Surrogate-model predictions (not simulated directly)

According to ML-r2SCAN, Sc3Ga3Fe3CoAg5 (Cmce) has a plasma frequency of 2.92 eV. According to ML-r2SCAN+rVV10, the 1L phosphorene/IrO2(110) interface has a unrelaxed work of separation of 2.65 J/m². At the ML-r2SCAN level, Co0.44Fe0.36Hf0.2 amorphous alloy (remark: a learned potential made the glass) shows a formation energy of -0.04 eV/atom. According to ML-r2SCAN, hexagonal La3Ag3Al2 (No. 189) has a formation energy of -0.32 eV/atom.